# Properties predicted by machine learning for possibly hypothetical materials

Q: What does ML-r²SCAN with HSE06 band edges give for an ErPt3/AlN(10-10) Schottky junction (remark: this method failed a lab check; 4f levels left out)?
A: The electron barrier is 3.0 eV.